Approximate values: calculated results with some random noise added.

For a Ti_Mo-Cl_S pair in 2H-molybdenum disulfide, we find the approximate r2SCAN meta-GGA lowest energy found relative to the nearest pair (charge -1, 5.08 Å apart) to be 0.9 eV.
Turning to N on O's site next to Si on Hf's site in HfSiO4 (I41/amd), the approximate r2SCAN meta-GGA lowest energy found relative to the nearest pair (charge -1, 4.24 Å apart) amounts to about 0.9 eV.
We report the approximate r2SCAN meta-GGA lowest energy found relative to the nearest pair (charge -2, 4.37 Å apart) for a V_Al-Zr_Al pair in wurtzite aluminum nitride (P63mc) as about 0.78 eV.
At the approximate r2SCAN meta-GGA level, the lowest energy found relative to the nearest pair (charge 0, 3.73 Å apart) for a Lu_Hf-F_O pair in monoclinic hafnium oxide (P21/c) is 0.32 eV.
